A fitted model's guesses for real and hypothetical materials.

According to ML-r2SCAN+rVV10, a (101̄4) slab of SrCN₂ (strontium carbodiimide) (R3̄m, rhombohedral) has a VBM depth below vacuum of 4.5 eV.

At the ML-DFT (r2SCAN) level, the crystalline HfMoC₂–a-Al₂O₃ interface (remark: a learned potential made the glass; this method failed a lab check) shows an effective work function of 3.9 eV.